# Surrogate-model predictions for real and hypothetical materials (not simulated directly)

We ran ML-r2SCAN on a dilute Ge dopant in face-centered tetragonal In and found that its heat of solution from its element is 0.7 eV.